Task: estimate the ML-r²SCAN+rVV10 shifted to the HSE06 gap result for orthorhombic OH4N2S in Pmc21, #26.
Answer: refractive-index anisotropy at 589 nm 0.172

Task: estimate the ML-r²SCAN shifted to the HSE06 gap result for Ba22Ti4Tl7Cl7O38 in P-1.
Answer: refractive-index anisotropy at 589 nm 0.043

Task: estimate the ML-r²SCAN shifted to the HSE06 gap result for triclinic CsKNa4Cu2O4 in P1, #1.
Answer: refractive-index anisotropy at 589 nm 0.062

Task: estimate the ML-r²SCAN shifted to the HSE06 gap result for orthorhombic KPtO2 in Cmcm, #63.
Answer: refractive-index anisotropy at 589 nm 1.49

Q: What does ML-r²SCAN+U shifted to the HSE06 gap give for tetragonal CaMg7Mn8Se16 in P4/mmm, #123?
A: The refractive-index anisotropy at 589 nm is 0.0083.

Task: estimate the ML-r²SCAN+rVV10 shifted to the HSE06 gap result for Ag2CrRhS4 in C2/c.
Answer: refractive-index anisotropy at 589 nm 0.40

Q: What does ML-r²SCAN shifted to the HSE06 gap give for rhombohedral BaSr2(PO4)2 in R-3m, #166?
A: The refractive-index anisotropy at 589 nm is 0.0076.

Task: estimate the ML-r²SCAN+rVV10 shifted to the HSE06 gap result for tetragonal Ag4SnGeTe4As2S4 in I-4, #82.
Answer: refractive-index anisotropy at 589 nm 0.51

Q: What does ML-r²SCAN shifted to the HSE06 gap give for monoclinic KHgAu3(CN)6 in C2/c, #15?
A: The refractive-index anisotropy at 589 nm is 0.156.

Q: What does ML-r²SCAN+rVV10 shifted to the HSE06 gap give for triclinic C28H24NiN18 in P-1, #2?
A: The refractive-index anisotropy at 589 nm is 0.33.

Task: estimate the ML-r²SCAN+rVV10 shifted to the HSE06 gap result for orthorhombic Ca3AlAs3 in Cmce, #64.
Answer: refractive-index anisotropy at 589 nm 0.148

Task: estimate the ML-r²SCAN shifted to the HSE06 gap result for CsRbMgH4 in P41212.
Answer: refractive-index anisotropy at 589 nm 0.0057

Task: estimate the ML-r²SCAN+rVV10 shifted to the HSE06 gap result for monoclinic Ca2BiUS6 in C2/m, #12.
Answer: refractive-index anisotropy at 589 nm 0.121

Q: What does ML-r²SCAN shifted to the HSE06 gap give for BaZr2Ti2O9 in C2/m?
A: The refractive-index anisotropy at 589 nm is 0.061.

Q: What does ML-r²SCAN shifted to the HSE06 gap give for tetragonal Mg4OF6 in P42/nmc, #137?
A: The refractive-index anisotropy at 589 nm is 0.0046.

Task: estimate the ML-r²SCAN shifted to the HSE06 gap result for Al4La6O15 in R3.
Answer: refractive-index anisotropy at 589 nm 0.0182

Task: estimate the ML-r²SCAN+rVV10 shifted to the HSE06 gap result for triclinic C10H10Cl2B2Si in P-1, #2.
Answer: refractive-index anisotropy at 589 nm 0.242

Task: estimate the ML-r²SCAN shifted to the HSE06 gap result for monoclinic Ga2Ag2SeS3 in P21/c, #14.
Answer: refractive-index anisotropy at 589 nm 0.085

Task: estimate the ML-r²SCAN shifted to the HSE06 gap result for tetragonal RbSnH3 in I4/mmm, #139.
Answer: refractive-index anisotropy at 589 nm 0.31

Q: What does ML-r²SCAN+U shifted to the HSE06 gap give for Ba2NaCaCo3F16 in Pm?
A: The refractive-index anisotropy at 589 nm is 0.029.

Q: What does ML-r²SCAN shifted to the HSE06 gap give for monoclinic AgIn(SO4)2 in C2/m, #12?
A: The refractive-index anisotropy at 589 nm is 0.028.

Task: estimate the ML-r²SCAN+U shifted to the HSE06 gap result for Ba2MnMoO6 in Pnma.
Answer: refractive-index anisotropy at 589 nm 0.037

Task: estimate the ML-r²SCAN+rVV10 shifted to the HSE06 gap result for rhombohedral K4ZnN2 in R-3m, #166.
Answer: refractive-index anisotropy at 589 nm 0.55

Task: estimate the ML-r²SCAN shifted to the HSE06 gap result for tetragonal La2AgCuO2Se2 in P-4m2, #115.
Answer: refractive-index anisotropy at 589 nm 0.070